Estimates, from a fitted model

For each compound: ML-estimated out-of-plane lattice constant [nm]; ML-estimated thermal conductivity [W m⁻¹ K⁻¹]; ML-estimated Young's modulus [gigapascals]; ML-estimated characteristic Debye temperature [K]
Dy2Mn14B (space group P42/mnm) | 0.53 3.52 160 377
SmInPt3 (space group P4mm) | 0.72 15.7 150 228
PdGeH12O6F6 (space group R-3) | 1.12 1.79 33 343
LaRh2P2 (space group I4/mmm) | 1.10 12.5 190 355
Ce2Cu2B (space group P4/mbm) | 0.451 6.8 78 232
K2HgH4 (space group I4/mmm) | 1.31 1.41 23 201
Gd2In0.98N0.02Ge2 (space group P4/mbm) | 0.469 10.3 90 228
Dy3TiAl7 (space group R-3c) | 0.90 17.4 150 401